Estimates for ideal, clean interfaces

[ML-r2SCAN+rVV10] tetragonal Cu2ZnGeS4(001)/orthorhombic BaI2(100) stack: work of separation (WoS) = 0.33 J m-2
[ML-r2SCAN+rVV10] rhombohedral PdCoO2(01-15)/rhombohedral Ni3Se2(10-11) stack: work of separation (WoS) = 1.69 J m-2
[ML-r2SCAN+rVV10] orthorhombic LaScO3(001)/orthorhombic CaSnO3(010) stack: work of separation (WoS) = 1.84 J m-2
[ML-r2SCAN+rVV10] tetragonal Mn2Au(103)/trigonal SrZn2P2(10-11) stack (remark: this method failed a lab check: work of separation): work of separation (WoS) = 1.33 J m-2
[ML-r2SCAN+rVV10] I4/mcm Nb5Si3(101) on P6/mmm SrAg5(11-21): work of separation (WoS) = 2.69 J m-2
[ML-r2SCAN+rVV10] cubic Au(100)/tetragonal InGaSb2(001) [zincblende (100)] stack (remark: this method failed a lab check: work of separation): work of separation (WoS) = 1.45 J m-2
[ML-r2SCAN+rVV10] Pnma Pt2Ge3(100) on P-3m1 Pd3P2S8(0001) (remark: this method failed a lab check: work of separation): work of separation (WoS) = 0.73 J m-2
[ML-r2SCAN+rVV10] cubic Yb(100)/orthorhombic SrBi2Ta2O9(100) stack (remark: this method failed a lab check: work of separation): work of separation (WoS) = 2.54 J m-2
[ML-r2SCAN+rVV10] cubic TiN(100)/hexagonal PtSb(10-10) stack: work of separation (WoS) = 0.89 J m-2
[ML-r2SCAN+rVV10] orthorhombic Ru5Si3(010)/cubic ScSb(100) stack: work of separation (WoS) = 2.26 J m-2
[ML-r2SCAN+rVV10] tetragonal Ti3Ge(110)/trigonal MgBe2N2(0001) stack (remark: this method failed a lab check: work of separation): work of separation (WoS) = 1.51 J m-2
[ML-r2SCAN+rVV10] Pm-3m LaCd(110) on Fm-3m Pt(111): work of separation (WoS) = 4.03 J m-2
[ML-r2SCAN+rVV10] tetragonal Y2BiO2(103)/tetragonal Hf2Ge(101) stack: work of separation (WoS) = 1.73 J m-2
[ML-r2SCAN+rVV10] hexagonal RhTe(10-10)/orthorhombic P2O5(100) stack (remark: this method failed a lab check: work of separation): work of separation (WoS) = 0.17 J m-2
[ML-r2SCAN+rVV10] rhombohedral Ni3Se2(10-11)/cubic CoAl2O4(100) stack (remark: this method failed a lab check: work of separation): work of separation (WoS) = 1.35 J m-2
[ML-r2SCAN+rVV10] hexagonal Lu(0001)/orthorhombic RuAl2(101) stack (remark: this method failed a lab check: work of separation): work of separation (WoS) = 3.31 J m-2
[ML-r2SCAN+rVV10] cubic Ir(111)/cubic LiTl(111) stack: work of separation (WoS) = 2.73 J m-2
[ML-r2SCAN+rVV10] tetragonal MoO2(101)/hexagonal BaAg5(11-21) stack: work of separation (WoS) = 1.47 J m-2
[ML-r2SCAN+rVV10] trigonal Ag2F(01-11)/rhombohedral Ni3Se2(11-20) stack: work of separation (WoS) = 1.86 J m-2
[ML-r2SCAN+rVV10] hexagonal Na3As(10-10)/trigonal Nd2O3(0001) stack: work of separation (WoS) = 0.5 J m-2
[ML-r2SCAN+rVV10] cubic Ti3AlC(100)/cubic RuS2(100) stack (remark: this method failed a lab check: work of separation): work of separation (WoS) = 3.34 J m-2
[ML-r2SCAN+rVV10] Fm-3m ErSb(100) on P41212 Ti5Si4(001): work of separation (WoS) = 1.79 J m-2
[ML-r2SCAN+rVV10] I-42d CuInS2(110) on F-43m LuNiSb(110): work of separation (WoS) = 1.66 J m-2
[ML-r2SCAN+rVV10] F-43m BP(111)B on Pm-3m CsHgF3(100): work of separation (WoS) = 1.94 J m-2